Surrogate-model predictions for known or invented materials (not simulated directly):

crystal & symmetry & case & theory & remark & result \\
\hline
bct In(101)/trigonal Rb$_{2}$PtC$_{2}$(11-20) interface, lattice match 2 & - & - & ML-r2SCAN+rVV10 & this method failed a lab check & interfacial work of separation 0.7 J m⁻² \\
GaP/In0.0625Al0.9375As0.3125P0.6875 on AlP(001) & - & - & ML-HSE06+SOC & this method failed a lab check & valence band offset of GaP with respect to In$_{0.0625}$Al$_{0.9375}$As$_{0.3125}$P$_{0.6875}$ 0.3 eV \\
ordered ZnTe$_{0.75}$Se$_{0.25}$ & Pmm2, orthorhombic & - & ML-r2SCAN+rVV10 & without LO-TO splitting & highest Γ-point phonon frequency 207 cm-1 \\
Fe(110) on BaO(001) & - & - & ML-r2SCAN+rVV10 with HSE06 band edges & - & electron barrier height 0.7 eV \\
face-centered cubic Au(111)/cubic Cs$_{2}$PbCl$_{6}$(110) interface & - & - & ML-r2SCAN+rVV10 & this method failed a lab check & interfacial work of separation 0.5 J m⁻² \\
ordered Mg$_{0.25}$Cd$_{0.25}$Zn$_{0.5}$Se & I-42m, tetragonal & substitutional Li on the Mg site & ML-r2SCAN+rVV10 with HSE06 band edges & further charges may be stable & (0/-) CTL above the VBM 0.4 eV \\
SiO$_{2}$/HfO$_{2}$ (amorphous, dipole layer: Gd oxide, cation dose: 10.9×10¹⁴/cm²) & - & - & ML-r²SCAN & a learned potential made the glass; this method failed a lab check; the HfO2 is largely crystalline & ΔVt -0.45 V \\
zinc cobalt titanium oxide (Zn$_{2}$CoTiO$_{6}$) & C2/m, monoclinic & - & ML-r2SCAN+U & - & modulus of rigidity 66 GPa \\
Co$_{2}$IBrF$_{4}$ & C2/m, monoclinic & - & ML-HSE & - & estimated energy gap 0.7 eV \\
vanadium boride (VB$_{2}$) & P6/mmm, hexagonal & - & ML-r2SCAN, from the Fermi surface & - & average plasma frequency 6.2 eV \\
N-terminated diamond(001) covered by Sn$_{4}$As$_{3}$ & - & - & ML-r2SCAN with HSE06 band edges & this method failed a lab check & electron barrier height 3.2 eV \\
Sc$_{2}$Cu$_{4}$BAuO$_{8}$ & Pbam, orthorhombic & - & ML-r²SCAN & - & estimated energy gap 1.1 eV \\
amorphous Ta75Cu25 oxide & - & - & ML-r2SCAN+rVV10 & a learned potential made the glass & per-atom formation energy -2.8 eV per atom \\
C$_{17}$H$_{19}$MnO$_{2}$ & P-1, triclinic & - & ML-r2SCAN+rVV10 & - & estimated energy gap 3.2 eV \\
hafnium beryllium nitride (Hf$_{2}$BeN) & P6$_{3}$/mmc, hexagonal & - & ML-r²SCAN & - & intraband plasma energy at the r2SCAN level 4.4 eV \\
amorphous Hf75Mg25 oxynitride with 13% N & - & - & ML-r2SCAN+rVV10 & a learned potential made the glass & per-atom formation energy -3.3 eV per atom \\
KNaMo2O6F2 & P-1 & Mo on F's site, in the growth that favours it most & ML-r2SCAN with HSE06 band edges & further charges may be stable & formation energy (E$_{F}$ = E$_{g}$/2) 1.4 eV \\
AlCa$_{2}$Li$_{9}$NH$_{13}$ & I4/mmm, tetragonal & - & ML-r²SCAN & - & estimated energy gap 2.5 eV \\
rhombohedral InGaZnO$_{4}$(11-20) covered by cubic PtAl(110) & - & - & ML-r2SCAN+rVV10 with HSE06 band edges & this method failed a lab check & electron barrier height 0.1 eV \\
amorphous SiO$_{2}$/HfO$_{2}$ gate stack with 75% Ho–25% Po oxide dipole layer & - & - & ML-r²SCAN & a learned potential made the glass; this method failed a lab check; the HfO2 is largely crystalline & ΔVt -0.66 V \\
tantalum platinum silicide (TaPt$_{5}$Si) & P4/mmm, tetragonal & neutral missing Ta atom, μ_Ta at the Ta-rich limit & ML-r²SCAN & - & energy of formation 0.7 eV \\
C$_{8}$H$_{20}$N$_{6}$O$_{4}$S$_{2}$(0 0 1) surface & P-1, triclinic & from the bulk band edges & ML-HSE & - & VBM depth below vacuum 6.1 eV \\
β-Ga$_{1.25}$Al$_{0.75}$O$_{3}$/β-AlGaO$_{3}$ heterojunction, coherently strained to (−201)-oriented β-Al$_{0.25}$In$_{0.25}$Ga$_{1.5}$O$_{3}$ & - & - & an ML model of a dielectric-dependent hybrid+SOC & this method failed a lab check & valence band offset of β-Al$_{0.75}$Ga$_{1.25}$O$_{3}$ with respect to β-AlGaO$_{3}$ 0.1 eV \\
Si$_{78}$Zr$_{22}$ glass & - & - & ML-r²SCAN & a learned potential made the glass & per-atom formation energy 0.0 eV per atom \\